A fitted model's guesses for known or invented materials (not simulated directly)

The (112) surface of Eu(TeO3)Br [Pnma] was studied in ML-r²SCAN, where its ionization potential equals 6.7 eV. Within ML-PBEsol, Sr<sub>14</sub>Sc<sub>7</sub>NbZn<sub>7</sub>Ni<sub>14</sub> [P4/mmm] is found to have a bulk modulus of 39 GPa. Within ML-r²SCAN+U, Sr<sub>3</sub>SbInO<sub>6</sub> [R-3c] is found to have a hole mass of 1.9 m_e. The (001) surface of Pd<sub>7</sub>S<sub>4</sub> [P2<sub>1</sub>2<sub>1</sub>2] was studied in ML-r²SCAN, where its work function equals 5.2 eV. ZnInGa<sub>2</sub> [P2<sub>1</sub>/m] was studied in ML-r²SCAN, where its resistivity at 300 K equals 14 μΩ cm. Within ML-r²SCAN, the (110) surface of Al<sub>2</sub>Pb<sub>2</sub>O<sub>7</sub> [C2/m] is found to have an ionization potential of 7.3 eV. Al<sub>4</sub>PdPt<sub>15</sub> [P4/mmm] was studied in ML-r²SCAN, where its estimated band gap equals 0.0 eV. Within an ML model of a dielectric-dependent hybrid + spin-orbit coupling, the SrHfO<sub>3</sub>/LaAl<sub>x</sub>Y<sub>1−x</sub>O<sub>3</sub> (x = 0.5) heterojunction, strained to NaTa<sub>0.5</sub>Sb<sub>0.5</sub>O<sub>3</sub> (001) (remark: this method failed a lab check) is found to have a hole barrier from the first layer into the second of -0.4 eV.